Machine-learning estimates for materials that may not exist.

crystal & symmetry & theory & remark & result \\
\hline
a-SiO$_{2}$/a-HfO$_{2}$ heterostructure with a ternary oxide interlayer of 75 cation% Ge and 25 cation% Sn & - & ML-DFT-r2SCAN & a learned potential made the glass; this method failed a lab check; the HfO2 is largely crystalline & threshold voltage shift -0.081 V \\
Al$_{16}$InSb$_{15}$ & I$\bar{4}$3m & ML-r²SCAN, quasi-harmonic to first order & - & direction-averaged linear expansion coefficient α$_{L}$(300 K) computed with the r2SCAN functional 5.0 10⁻⁶/K \\
Ge5Sb15Se20S8 & P42/m & ML-DFT-r2SCAN & - & enthalpy of formation -0.26 eV atom⁻¹ \\
Al3Si on amorphous ZrO2 & - & ML-DFT-r2SCAN & a learned potential made the glass & unrelaxed W$_{ad}$ 2.27 J/m^2 \\
SbAsSe3 & Pnma & ML-DFT-r2SCAN & - & r2SCAN high-frequency relative permittivity 17.7 \\
PtTe/TiS$_{3}$ monolayer contact & - & ML-r²SCAN+rVV10 with HSE06 band edges & this method failed a lab check & Schottky barrier to the conduction band 0.36 eV \\
GeMo$_{2}$Tc & P4$_{2}$/mmc & ML-DFT-r2SCAN & - & plasma energy ħω_p 5.16 eV \\
Ba$_{8}$CeIr$_{4}$O$_{24}$Sn & R$\bar{3}$m & ML-DFT-HSE06 & - & predicted VBM–CBM gap 1.82 eV \\
GdNi3C & Pm-3m & ML-DFT-r2SCAN & - & plasma energy ħω_p 3.53 eV \\
amorphous Se19Te81 & - & ML-r²SCAN+rVV10 & a learned potential made the glass & formation energy 0.11 eV atom⁻¹ \\
Mg$_{2}$S$_{3}$V & P$\bar{3}$m1 & ML-r²SCAN+rVV10 & - & K$_{0}$ 89 GPa \\
Li2NbY6 & P-62m & ML-DFT-r2SCAN & - & predicted VBM–CBM gap 0.00 eV \\